Approximate values from a learned model for possibly hypothetical materials (not calculations).

Compound, Space group, Functional, Remark, "κph,min [W/(m·K)]"
Sc₄Si₂IrPd, C222₁, ML-r2SCAN meta-GGA, "probably metallic, and in good metals electrons carry most of the heat", 0.9
Ba2ScZn2, Ibam, ML-r²SCAN+rVV10, "probably metallic, and in good metals electrons carry most of the heat", 0.31
BaSrTe2, I4mm, ML-r²SCAN+rVV10, -, 0.35
MgV₂Pt₃, P4/mmm, ML-r2SCAN meta-GGA, "probably metallic, and in good metals electrons carry most of the heat", 1.0
MgF2, P42/mnm, ML-r2SCAN meta-GGA, -, 1.8
Ag₄RhF₇, C2/m, ML-r2SCAN meta-GGA, -, 0.53
CrHf₂B₆, P6/mmm, ML-r2SCAN meta-GGA, "probably metallic, and in good metals electrons carry most of the heat", 2.2
Cu₄Ni₈BPt₂, Pnma, ML-r2SCAN meta-GGA, "probably metallic, and in good metals electrons carry most of the heat", 1.2
SeScF₇, P2₁, ML-r²SCAN+U, -, 0.81
Sr₂MnTe₆, Amm2, ML-r²SCAN+rVV10, "probably metallic, and in good metals electrons carry most of the heat", 0.37
Y₄AuGa₃, P4/mmm, ML-r2SCAN meta-GGA, "probably metallic, and in good metals electrons carry most of the heat", 0.60
Se₅H₆N₂S₅, P1̄, ML-r²SCAN+rVV10, -, 0.48
ZnLa₂BiAs, P4/mmm, ML-r²SCAN+rVV10, "probably metallic, and in good metals electrons carry most of the heat", 0.46
Pr₄NbCu₄Bi₄Cl₃O₁₇, Cc, ML-r2SCAN meta-GGA, -, 0.8
GePt3, R-3m, ML-r2SCAN meta-GGA, "probably metallic, and in good metals electrons carry most of the heat", 0.68
KBH4, P42/nmc, ML-r2SCAN meta-GGA, -, 1.2
La₈P₄S₃, C2/m, ML-r²SCAN+rVV10, "probably metallic, and in good metals electrons carry most of the heat", 0.63
Pt₂Zn, C2/m, ML-r2SCAN meta-GGA, "probably metallic, and in good metals electrons carry most of the heat", 0.77
Ra2Sr18NiPo9N8, R3, ML-r2SCAN meta-GGA, -, 0.44
Hf2Pt3Cu, P4mm, ML-r2SCAN meta-GGA, "probably metallic, and in good metals electrons carry most of the heat", 0.72
Y₂NiSn₆, Aem2, ML-r2SCAN meta-GGA, "probably metallic, and in good metals electrons carry most of the heat", 0.60
Be₂Co₂₁PbF₄₈, P1̄, ML-r²SCAN+U, -, 1.1
Ba7SrGa6Fe9Co3, P-1, ML-r²SCAN+rVV10, "probably metallic, and in good metals electrons carry most of the heat", 0.44
In₅MnN₆, C2/m, ML-r2SCAN meta-GGA, "probably metallic, and in good metals electrons carry most of the heat", 1.4
Gd₃BiO₄I₄, Amm2, ML-r2SCAN meta-GGA, -, 0.44
PrMo₂Sb₂, I4/mmm, ML-r2SCAN meta-GGA, "probably metallic, and in good metals electrons carry most of the heat", 0.59
TaV₃Te₈, P6̄m2, ML-r²SCAN+rVV10, "probably metallic, and in good metals electrons carry most of the heat", 0.38
Mg₂Pt₃In, P3̄m1, ML-r2SCAN meta-GGA, "probably metallic, and in good metals electrons carry most of the heat", 0.60
Cu₆InGa, R3c, ML-r2SCAN meta-GGA, "probably metallic, and in good metals electrons carry most of the heat", 0.9
Sr2PtPd3Ga4, P-4m2, ML-r2SCAN meta-GGA, "probably metallic, and in good metals electrons carry most of the heat", 0.51
CaYCoSn₆, P4/nmm, ML-r2SCAN meta-GGA, "probably metallic, and in good metals electrons carry most of the heat", 0.56
Sc₂OGe₂, Immm, ML-r2SCAN meta-GGA, "probably metallic, and in good metals electrons carry most of the heat", 1.0